Machine-learning estimates, not calculations

formula & space group & case & theory & result \\
\hline
silicon & - & interstitial K atom next to an interstitial Mn atom & estimated HSE06 & binding energy (positive if they attract) (between neutral defects) 0.39 eV \\
monoclinic HfO2 & - & C on Hf's site next to interstitial Li & estimated HSE06 & equilibrium binding energy at the conduction band's bottom 2.63 eV \\
4H-SiC & - & defect pair of substitutional Al on the Si site and an interstitial vanadium atom & ML-estimated HSE06 & binding energy Eb (Fermi energy at mid-gap, energy cost of separating the pair) 1.27 eV \\
cubic In2O3 & - & Hf on the In site next to a V_O vacancy & surrogate HSE06 & binding energy (positive if they attract) (Hf_In(+1) + v_O(+1) + e⁻ → Hf_In–v_O(+1)) -0.56 eV \\
crystalline InGaZnO4, with Ga and Zn ordered in rows & - & nearest-neighbour configuration of the V_Ga defect and one I atom in place of a host O atom & ML-HSE06 & binding energy (positive if they attract) (I_O(+3) + v_Ga(0) → I_O–v_Ga(+3)) 4.74 eV \\
theta-Al2O3 & C2/m & Cd_Al-N_O complex & ML-HSE06 & energy lowering upon pairing, Cd_Al(+1) + N_O(+2) → Cd_Al–N_O(+3) 1.98 eV \\
zinc-blende InP & F-43m & nearest-neighbor pair of N on the P site and substitutional Ga on the P sublattice & estimated HSE06 & association energy for Ga_P(-2) + N_P(0) → Ga_P–N_P(-2) 0.19 eV \\
monoclinic Ga2O3 & - & complex of a Sn atom occupying a Ga site and interstitial Cl & estimated HSE06 & pair binding energy (Sn_Ga(+1) + Cl_i(-1) → Sn_Ga–Cl_i(0)) 0.62 eV \\